Machine-learning estimates, not calculations

At the ML-estimated r2SCAN+rVV10 level, Fm-3m Cu(100) on F-43m ZnS(111)A (remark: this method failed a lab check: work of separation) shows a work of separation of 1.27 J/m2.
According to ML-estimated r2SCAN+rVV10, P-6m2 WC(11-20) on I4/mmm TiH2(112) has a work of separation of 3.3 J/m2.
At the ML-estimated r2SCAN+rVV10 level, a MgGeN2(100) [Pna2_1]/CaZn2As2(10-11) [P-3m1] junction shows a work of separation of 1.13 J/m2.
At the ML-estimated r2SCAN+rVV10 level, Pm-3m NdZn(111) on Pm-3m HfRu(111) shows a work of separation of 3.59 J/m2.
At the ML-estimated r2SCAN+rVV10 level, a CuAl2(110) [I4/mcm]/GaSb(111)A [F-43m] junction (remark: this method failed a lab check: work of separation) shows a work of separation of 1.56 J/m2.
According to ML-estimated r2SCAN+rVV10, a ScPd3(111) [Pm-3m]/CoPt(001) [P4/mmm] junction has a work of separation of 3.51 J/m2.
At the ML-estimated r2SCAN+rVV10 level, Pm-3n Nb3Sn(100) on I41/a SrMoO4(001) (remark: this method failed a lab check: work of separation) shows a work of separation of 1.69 J/m2.
At the ML-estimated r2SCAN+rVV10 level, an AuSn4(110) [Ccce]/Ca4Sb2O(001) [I4/mmm] junction (remark: this method failed a lab check: work of separation) shows a work of separation of 0.85 J/m2.
At the ML-estimated r2SCAN+rVV10 level, an Y4C5(100) [Pbam]/Rh(111) [Fm-3m] junction shows a work of separation of 2.52 J/m2.
At the ML-estimated r2SCAN+rVV10 level, Fm-3m HfO2(111) on Immm CsS(101) shows a work of separation of 0.29 J/m2.
According to ML-estimated r2SCAN+rVV10, Pca21 CoAsS(010) on Cmcm AgCuS(010) has a work of separation of 1.1 J/m2.
At the ML-estimated r2SCAN+rVV10 level, P63/mcm Ti5Si3(10-10) on Fm-3m LiCl(100) (remark: this method failed a lab check: work of separation) shows a work of separation of 0.77 J/m2.
At the ML-estimated r2SCAN+rVV10 level, a Si2N2O(010) [Cmc2_1]/SrCaGe(100) [Pnma] junction shows a work of separation of 2.41 J/m2.
According to ML-estimated r2SCAN+rVV10, a ScNiSb(110) [F-43m]/SrZrO3(100) [Pm-3m] junction has a work of separation of 1.75 J/m2.
According to ML-estimated r2SCAN+rVV10, a CuGaS2(103) [I-42d]/Ba2HfS4(001) [I4/mmm] junction has a work of separation of 0.7 J/m2.
According to ML-estimated r2SCAN+rVV10, a HfMo2(100) [Fd-3m]/Ti2O(0001) [P-3m1] junction has a work of separation of 4.74 J/m2.
At the ML-estimated r2SCAN+rVV10 level, a MgGeP2(110) [I-42d]/CuGaS2(101) [I-42d] junction shows a work of separation of 0.79 J/m2.
At the ML-estimated r2SCAN+rVV10 level, a LiGa(110) [Fd-3m]/RbErO2(10-14) [R-3m] junction (remark: this method failed a lab check: work of separation) shows a work of separation of 0.8 J/m2.
According to ML-estimated r2SCAN+rVV10, an YSe(100) [Fm-3m]/YZn(100) [Pm-3m] junction has a work of separation of 1.34 J/m2.
At the ML-estimated r2SCAN+rVV10 level, Im-3m Nb(100) on Fddd Ag2SO4(011) (remark: this method failed a lab check: work of separation) shows a work of separation of 2.65 J/m2.
According to ML-estimated r2SCAN+rVV10, a CuInTe2(001) [I-42d]/YNiSb(110) [F-43m] junction has a work of separation of 1.61 J/m2.
At the ML-estimated r2SCAN+rVV10 level, a V6C5(0001) [P3_112]/PtCoO2(0001) [R-3m] junction shows a work of separation of 6.72 J/m2.
At the ML-estimated r2SCAN+rVV10 level, a Cu3Sn(021) [Pmmn]/GeO2(101) [P4_2/mnm] junction (remark: this method failed a lab check: work of separation) shows a work of separation of 1.03 J/m2.
At the ML-estimated r2SCAN+rVV10 level, a Ti3InN(100) [Pm-3m]/Ge(111) [Fd-3m] junction (remark: this method failed a lab check: work of separation) shows a work of separation of 2.32 J/m2.
According to ML-estimated r2SCAN+rVV10, a TiRu(111) [Pm-3m]/IrO2(100) [P4_2/mnm] junction has a work of separation of 4.95 J/m2.
According to ML-estimated r2SCAN+rVV10, the OsO2(110)–Zn(0001) interface (remark: this method has passed no lab check, and failed one on pairs that react) has a work of separation of 1.54 J/m2.
According to ML-estimated r2SCAN+rVV10, P63/mmc NiAs(10-10) on P63/mmc AgAlO2(10-10) (remark: this method failed a lab check: work of separation) has a work of separation of 0.45 J/m2.
According to ML-estimated r2SCAN+rVV10, an Ag3PS4(010) [Pmn2_1]/InGaN2(110) [Pmc2_1] [wurtzite (10-10)] junction has a work of separation of 0.74 J/m2.
At the ML-estimated r2SCAN+rVV10 level, a Be(10-10) [P6_3/mmc]/BaMg2Sb2(10-11) [P-3m1] junction (remark: this method failed a lab check: work of separation) shows a work of separation of 0.95 J/m2.
According to ML-estimated r2SCAN+rVV10, Fm-3m CoSi2(110) on Fm-3m BaO(100) (remark: this method failed a lab check: work of separation) has a work of separation of 0.98 J/m2.
According to ML-estimated r2SCAN+rVV10, a Sb(0001) [R-3m]/Ti2InN(0001) [P6_3/mmc] junction has a work of separation of 2.06 J/m2.
At the ML-estimated r2SCAN+rVV10 level, a SnTe(111) [Fm-3m]/CdSe(0001)A [P6_3mc] junction shows a work of separation of 0.51 J/m2.